Machine-learning estimates, not calculations

fcc Ag (100)/MAX-phase Zr2InN (0001) was studied in ML-predicted r²SCAN+rVV10, where its separation work equals 3.16 J/m².

orthorhombic Co2Si (001)/rock-salt KF (100) was studied in ML-predicted r²SCAN+rVV10 (remark: this method failed a lab check: work of separation), where its separation work equals 0.49 J/m².

Fd-3m MgCu2(110) on P6/mmm LaZn5(10-10) was studied in ML-predicted r²SCAN+rVV10, where its separation work equals 2.95 J/m².

antiperovskite K3OI (100)/orthorhombic K2PtS2 (011) was studied in ML-predicted r²SCAN+rVV10, where its separation work equals 0.44 J/m².

Within ML-predicted r²SCAN+rVV10, tetragonal CrO2 (100)/WC-type MoP (10-11) is found to have a separation work of 2.51 J/m².

P-3m1 SrMg2Bi2(10-11) on Pnma CaH2(011) was studied in ML-predicted r²SCAN+rVV10, where its separation work equals 0.99 J/m².

Pm-3m YMg(100) on P2/c Lu2WO6(100) was studied in ML-predicted r²SCAN+rVV10 (remark: this method failed a lab check: work of separation), where its separation work equals 2.62 J/m².

Within ML-predicted r²SCAN+rVV10, the Tl (0001)/MgF2 (100) interface (remark: this method failed a lab check: a work of adhesion's change between two substrates) is found to have an ideal work of separation (W_sep) of 0.29 J/m².

Within ML-predicted r²SCAN+rVV10, rhombohedral Ni3Se2 (01-12)/rhombohedral LaAlO3 (10-14) (remark: this method failed a lab check: work of separation) is found to have a separation work of 0.86 J/m².

Within ML-predicted r²SCAN+rVV10, cubic LaSn3 (100)/tetragonal Nb3Si (100) is found to have a separation work of 2.47 J/m².

rhombohedral AlF3 (10-14)/cubic AgBr (110) was studied in ML-predicted r²SCAN+rVV10, where its separation work equals 0.47 J/m².

Within ML-predicted r²SCAN+rVV10, tetragonal Nb3Si (100)/WC-type MoP (10-10) is found to have a separation work of 3.53 J/m².

Pm-3m RuAl(100) on R-3m KLuS2(10-11) was studied in ML-predicted r²SCAN+rVV10 (remark: this method failed a lab check: work of separation), where its separation work equals 1.49 J/m².

cubic TiRu (110)/hexagonal Nb2GaC (0001) was studied in ML-predicted r²SCAN+rVV10, where its separation work equals 5.16 J/m².

the RuAl (110)/MoO2 (010) interface was studied in ML-predicted r²SCAN+rVV10 (remark: this method has passed no lab check, and failed one on pairs that react), where its ideal work of separation (W_sep) equals 2.58 J/m².

Within ML-predicted r²SCAN+rVV10, trigonal HfS2 (0001)/hexagonal GaN (0001)A is found to have a separation work of 1.34 J/m².